Properties predicted by machine learning for known or invented materials (not first-principles results).

ML-r²SCAN+rVV10 with HSE06 band edges run on Ag (001) on top of rock salt-structured LiF (001) finished: n-type Schottky barrier = 6.07 eV
ML-r2SCAN meta-GGA run on MgK2P4O12 (space group Cc) finished: predicted E_g = 6.29 eV
ML-HSE06 + spin-orbit coupling run on In0.0625Al0.0625Ga0.875Sb/Zn0.3125Cd0.6875S0.75Te0.25 interface on InP(110) (remark: this method failed a lab check) finished: E_c(Zn0.3125Cd0.6875S0.75Te0.25) - E_c(In0.0625Al0.0625Ga0.875Sb) = -0.48 eV
ML-r²SCAN+rVV10 run on amorphous (Bi2O3)0.595(HfO2)0.276(Nb2O5)0.129 (remark: a learned potential made the glass) finished: formation energy per atom (E_form) = -2.04 eV atom⁻¹
ML-RPBE run on ZrHf5P6 (space group C2/m), (1 0 -1) facet finished: E_ad of O using RPBE = -0.90 eV
ML-r2SCAN meta-GGA run on amorphous Si0.67Sr0.33O0.835N0.557 (remark: a learned potential made the glass) finished: predicted energy gap including band tails = 3.22 eV
ML-r²SCAN+U+rVV10 run on WMoMgSrO8 (space group Imma) finished: hole effective mass m_h* = 3.4 m_0
ML-r²SCAN+rVV10 with HSE06 band edges run on monolayer ZrS3 on ZrSiS (remark: this method failed a lab check) finished: n-type Schottky barrier = 0.24 eV
ML-r²SCAN+rVV10 with HSE06 band edges run on tetragonal Ta2B (101) on a hexagonal GaN (10-10) substrate (remark: this method failed a lab check) finished: n-type Schottky barrier = 0.80 eV
ML-r²SCAN+rVV10 with HSE06 band edges run on MgBi2S4 (space group C2/m), Sb incorporated on the S sublattice (Sb_S), in the growth that favours it most (remark: further charges may be stable) finished: formation energy with the Fermi level at midgap = 1.29 eV
ML-r²SCAN+rVV10 with HSE06 band edges run on PdBi2/MoS2 monolayer contact (remark: this method failed a lab check) finished: n-type Schottky barrier = 0.24 eV
ML-GW (G0W0@r²SCAN) run on AcN (space group P63mc) finished: predicted E_g = 1.17 eV